Estimates, from a fitted model

# ML-estimated band gap [eV]; ML-estimated thermal conductivity [W/(m K)]; ML-estimated volume per atom [Å³ per atom]; ML-estimated highest optical mode frequency [cm⁻¹]; ML-estimated Debye temperature [K]
Cl5 Rb3 Zn1, 6.38 0.80 31.0 270 166
Ag₂S₀.₉₉Se₀.₀₁O₄, 3.82 1.0 13.53 1100 201
Hg1 In1 Sb1 Sr2 Te6, 1.05 0.38 33.3 190 157
Hg1 S2 Sr1, 2.17 0.9 25.9 310 199
Cs1 S2 Y1, 3.89 2.3 28.8 280 268
Ge1 S6 Zn4, 3.12 2.8 20.3 400 321
Cs₀.₀₄Tl₀.₉₆InSe₂, 1.30 0.57 28.3 230 149
Fe1 P1 S4, 1.70 3.6 20.8 600 273
Cs₄Pb₀.₂Pt₀.₈Br₆, 2.34 0.36 40.3 180 113
LiInTe1.97Se0.03 (I-42d), 1.82 2.7 32.0 330 175
Ce1 O3 Y1, 3.00 3.2 15.00 530 421
Cs2 S4 Si1 Sr1, 4.03 0.74 30.8 570 172
Al₀.₄₅Ga₁.₅₅O₃, 5.28 10 10.15 800 606
Ge1 In1 Li1 Se4, 2.29 1.7 25.9 350 209
RbTlSe₀.₀₅S₁.₉₅O₈, 3.40 1.7 14.61 1200 243
Ce5 Cl3 P2 Se9, 1.82 1.0 26.0 350 221
Rb2In2SiS6, 3.24 0.9 27.5 550 201
BiClO2Zn, 3.17 1.5 17.66 620 230
Ir₀.₆₆₃₃C₀.₀₀₆₇Se₂, 0.68 3.8 19.74 290 269
PbTe₀.₅Se₀.₂₄₅O₀.₁₀₅S₀.₁₅, 0.42 0.73 29.6 150 164
Ge3 Se8 Tl2 Zn1, 1.90 0.53 27.3 320 171
Ce1 F6 Rb3, 4.07 1.1 22.1 390 225
Na1 O3 Rb1 Zr1, 4.95 1.7 16.26 710 361
FeZn0.95Mg0.05Mo3O8, 1.17 4.2 10.99 800 454